A fitted model's guesses for possibly hypothetical materials:

ML-r²SCAN gives the (1 1 0) facet of K₂CuAs [Cmcm, no. 63] an ionization energy of 1.96 eV.
ML-RPBE predicts that the (101) surface of Ba2FeNi3Bi4 [P2/m] has a RPBE ΔE_ads(*S) of -1.33 eV.
ML-r²SCAN+rVV10 with HSE06 band edges gives TiN(001) on CaMoO4(001) (scheelite structure) a Schottky barrier height for electrons of 0.34 eV.
ML-r²SCAN gives Hf2Ni on InAs(110) an energy per unit interface area of -0.11 J m⁻².